# Neural-network predictions for real and hypothetical materials

When the (110) surface of C8H8Cl2NiN2S2 (space group C2/c) (from the bulk band edges) is calculated with ML-HSE06 hybrid DFT, the E_vac − E_VBM is 6.4 eV.
We ran ML-r2SCAN meta-GGA on a-HfSiO4 covered by Ta3Zr (remark: a learned potential made the glass; this method failed a lab check) and found that its effective work function of the metal on the dielectric is 4.0 eV.